These calculated values have been blurred a little, so none is exact

{"formula": "4H-SiC", "sg": "P63mc", "case": "substitutional P on the Si site directly beside substitutional Sc on the Si site", "xc": "approximate HSE06", "thermodynamic +1/0 level above the valence band [eV]": 0.58}
{"formula": "polar orthorhombic HfO2", "case": "nearest-neighbour configuration of one F atom in place of a host O atom and Mg occupying one Hf site", "xc": "approximate HSE06", "remark": "the host may rearrange around F_O–Mg_Hf(+2); a lower state of F_O–Mg_Hf(+2) may be missing; the host may rearrange around F_O–Mg_Hf(+1)", "+2/+1 charge-state transition energy above the VBM [eV]": 0.33}
{"formula": "wurtzite GaN", "case": "C atom occupying a N site paired with the Ga vacancy", "xc": "approximate HSE06", "remark": "C_N–v_Ga(+2) can rearrange into a lower defect; C_N–v_Ga(0) can rearrange into a lower defect; C_N–v_Ga can rearrange into a lower defect", "(+2/0) level measured from the valence band maximum [eV]": 1.67}